Estimated by a model fitted to DFT

Pbcn FeAl3Si2(110) on P4/mbm Mo3B2(110) by estimated r2SCAN+rVV10 -> separation work 4.41 J/m²
P63/mmc trititanium aluminide (0001) on top of Pm-3m cobalt aluminide (110) by estimated r2SCAN+rVV10 -> separation work 4.39 J/m²